Ru(0001)/corundum-structured Ga2O3(0001) by ML-r2SCAN+rVV10 (remark: this method failed a lab check) → reversible work per unit area to separate the interface into two free surfaces 1.54 J/m^2
Rb2VIBr5 [Imm2] by ML-r2SCAN+U+rVV10 → predicted bandgap 0.32 eV
CaCuZnGa2 [I-4m2] by ML-r²SCAN → room-temperature resistivity 11.5 micro-ohm cm
a-ZrO2 with a PdSc overlayer by ML-r²SCAN (remark: a learned potential made the glass) → unrelaxed work of separation 3.52 J/m^2